Fe(100) on hexagonal CdS(11-20) by ML-r2SCAN+rVV10 -> shortest interatomic distance across the interface 2.3 angstrom
TaAlSi2O8 in I-4m2, #119 by ML-r²SCAN -> largest energy harvesting figure of merit e31,f²/ε 3.6 GPa